ML-r2SCAN+rVV10 gives cubic Ta3Ir(110) in Pm-3n a work function of 4.23 eV.

ML-r2SCAN predicts that monoclinic Cu2Sc5O9(11-1) in C2/m has a work function of 5.10 eV.

ML-r2SCAN gives the (110) surface of CsPt2Ge2 in C2/m a work function of 2.84 eV.

ML-r2SCAN predicts that monoclinic Y5Ir2O12(001) in C2/m has a work function of 5.06 eV.

ML-r2SCAN+rVV10 predicts that orthorhombic (PO2)PtF6(010) in Cmmm has a work function of 7.14 eV.

ML-PBEsol predicts that the (11-22) surface of Ta5Si3As in P63/mcm has a work function of 4.33 eV.

ML-r2SCAN predicts that orthorhombic YIrGa4(001) in Cmcm has a work function of 4.06 eV.

ML-r2SCAN+rVV10 predicts that rhombohedral Sc14HgBAs7S8(01-15) in R-3m has a work function of 3.75 eV.

ML-PBEsol gives the (100) surface of Pd4InNb in Pnma a work function of 4.61 eV.

ML-r2SCAN predicts that the (001) surface of Pt5SiP in P4/mmm has a work function of 5.52 eV.

ML-r2SCAN gives monoclinic Zr3Zn2Pt3Rh(110) in C2/m a work function of 3.96 eV.

ML-r2SCAN+rVV10 predicts that trigonal ScPt2Rh2(10-11) in P-3m1 has a work function of 4.52 eV.